Estimates for ideal, clean interfaces

cubic YbIn(110)/cubic HfIr$_3$(111) | surrogate r2SCAN+rVV10 | ideal work of separation: 3.15 J m-2
tetragonal TaAs(103)/trigonal Sc$_2$C(01$\bar{1}$1) | surrogate r2SCAN+rVV10 | ideal work of separation: 2.18 J m-2
hexagonal LaZn$_5$(10$\bar{1}$0)/cubic SrTiO$_3$(100) | surrogate r2SCAN+rVV10 (remark: this method failed a lab check: work of separation) | ideal work of separation: 1.66 J m-2
cubic LuPd(100)/monoclinic NbTe$_2$(10$\bar{1}$) | surrogate r2SCAN+rVV10 | ideal work of separation: 1.9 J m-2
cubic LaRu$_2$(111)/hexagonal WB$_2$(0001) | surrogate r2SCAN+rVV10 | ideal work of separation: 4.15 J m-2
Fm-3m NaCl(110) on I-42d CdGeAs2(100) | surrogate r2SCAN+rVV10 | ideal work of separation: 0.38 J m-2
cubic NdSe(100)/tetragonal Sn(101) | surrogate r2SCAN+rVV10 | ideal work of separation: 1.16 J m-2
cubic NiAl(111)/cubic CoGa(110) | surrogate r2SCAN+rVV10 | ideal work of separation: 3.21 J m-2
tetragonal CuMnAs(001)/cubic BN(111)B | surrogate r2SCAN+rVV10 (remark: this method failed a lab check: work of separation) | ideal work of separation: 2.35 J m-2
cubic YZn(100)/tetragonal Ir$_3$Si(001) | surrogate r2SCAN+rVV10 | ideal work of separation: 5.34 J m-2
Fm-3m HfB12(111) on Pm-3m RuAl(100) | surrogate r2SCAN+rVV10 | ideal work of separation: 6.68 J m-2
C2/c Li3TaO4(001) on I-42d AgAlSe2(101) | surrogate r2SCAN+rVV10 | ideal work of separation: 0.9 J m-2
cubic ThRh$_3$(100)/TiSi$_2$(010) [Fddd] | surrogate r2SCAN+rVV10 | ideal work of separation: 5.08 J m-2
trigonal Er$_2$O$_2$Se(01$\bar{1}$1)/cubic GaN(110) | surrogate r2SCAN+rVV10 | ideal work of separation: 1.03 J m-2
orthorhombic HfSi(001)/monoclinic Ni$_5$Ge$_3$(100) | surrogate r2SCAN+rVV10 | ideal work of separation: 3.74 J m-2
cubic Na(111)/cubic MgCu$_2$(111) | surrogate r2SCAN+rVV10 | ideal work of separation: 1.39 J m-2